crystal & symmetry & system & functional & remark & result \\
\hline
(321)-oriented intermetallic Nb$_5$Ni$_3$ surface & I4/mcm & - & ML-r2SCAN & - & surface energy σ 2.58 J/m² \\
Na$_4$TiZn$_2$RhF$_8$ & I-4m2 & - & ML-r2SCAN & - & estimated band-gap energy 0.00 eV \\
La3Co on amorphous HfO2 & - & - & ML-r2SCAN & a learned potential made the glass & unrelaxed W$_{sep}$ 2.96 J/m² \\
(0001)-oriented intermetallic Sc$_{22}$Co$_4$NiSn$_6$ surface & P-62m & - & ML-r2SCAN & - & vacuum work function 3.04 eV \\
Cu2MgSiSe2S2 & Fmm2 & N on Se's site & ML-r²SCAN with HSE06 band edges & further charges may be stable & (0/-) thermodynamic transition level above the valence band edge 0.58 eV \\
amorphous Ca85Ta15 oxide & - & - & ML-r²SCAN+rVV10 & a learned potential made the glass & ΔE$_f$ -3.11 eV/atom \\
Ag on top of AlGaAs$_2$(110) & - & - & ML-r2SCAN & - & interface energy 0.92 J/m² \\
calcium zinc molybdenum oxide Ca$_2$ZnMoO$_6$ & R3 & - & ML-r²SCAN+U, with HSE06's ε∞ & - & low-frequency dielectric constant 25.3 \\
melt-quenched amorphous Fe$_{0.59}$Co$_{0.13}$Si$_{0.11}$P$_{0.17}$ & - & - & ML-r2SCAN & a learned potential made the glass & density ρ 7.01 g cm⁻³ \\
Rb3AgF6 & I4/mmm & - & ML-r2SCAN & - & rigidity modulus 11.4 GPa \\
Ge$_5$Si$_{11}$ & P1 & substitutional Bi impurity at the Ge site & ML-r²SCAN with HSE06 band edges & further charges may be stable & (+/0) thermodynamic transition level above the valence band edge 0.81 eV \\
Li$_3$Ga$_5$Fe$_5$Ag$_2$F$_{30}$ & P-31c & - & ML-r2SCAN & - & ΔE$_f$ -2.62 eV/atom \\
AgCu2PS4 & I-42m & - & ML-r²SCAN and HSE06 & - & low-frequency dielectric constant 8.9 \\
intermetallic Sr$_3$Mg$_2$Al$_9$ & Immm & - & ML-r2SCAN & - & incompressibility 50.9 GPa \\
barium scandium sulfide BaSc$_2$S$_2$ & I4/mmm & - & ML-r²SCAN+rVV10 & - & rigidity modulus 25.7 GPa \\
(100)-oriented thallium metaphosphate surface & P2$_1$/c & - & ML-RPBE & - & RPBE adsorption energy of O 3.13 eV \\
K$_3$As$_2$Se$_4$ & P2$_1$/c & - & ML-r2SCAN & - & ε$_{elec}$ from r2SCAN 4.81 \\
Hg$_6$Cd$_2$TeTi$_7$O$_{24}$ & Imm2 & - & ML-r²SCANh & - & optical dielectric constant 5.77 \\
CaY$_4$ReIr$_2$AlH$_{24}$ & R3m & - & ML-r2SCAN & - & rigidity modulus 36.1 GPa \\
silver indium phosphide Ag$_4$InP$_{10}$ & R3m & In/P site exchange, charge: 0 & ML-r²SCAN+rVV10 & - & close anti-site pair energy 1.47 eV \\
melt-quenched amorphous Ga$_{0.55}$Hf$_{0.38}$In$_{0.07}$ & - & - & ML-r2SCAN & a learned potential made the glass & static relative permittivity 17.9 \\
Ta(100) [Im-3m]/SrMg$_2$As$_2$(10-11) [P-3m1] interface & - & - & ML-r²SCAN+rVV10 & this method failed a lab check & separation work 1.46 J/m² \\
Ge0.9375Sn0.0625/ZnSe on GaAs(001) & - & - & ML-HSE06 with spin–orbit coupling & this method failed a lab check & band offset CBM(ZnSe) − CBM(Ge$_{0.9375}$Sn$_{0.0625}$) 0.14 eV \\
cadmium tungsten fluoride CdWF$_5$ & P4 & - & ML-r²SCAN+U & - & ΔE$_f$ -2.50 eV/atom \\